| Formula | Symmetry | Functional | Predicted VBM–CBM gap [eV] |
|---|---|---|---|
| Bi32In31Ir | Cm | ML-r2SCAN+rVV10 | 0.00 |
| FHfP | P2_1/c | ML-r²SCAN | 0.63 |
| C10H10Cl4I2N2O2Te | C2/m | ML-r2SCAN+rVV10 | 2.19 |
| As3Ca2Co3Ir4Mn2 | P-6m2 | ML-r²SCAN | 0.00 |
| ScAg2GaS4 | I-4 | ML-r2SCAN+rVV10 | 2.10 |
| AlAu3Ca4Ga5Y2 | Cmc2_1 | ML-r²SCAN | 0.00 |
| Cs2In2Tl | I4/mmm | ML-r2SCAN+rVV10 | 0.00 |
| Ca2LaZn9 | R-3m | ML-r²SCAN | 0.00 |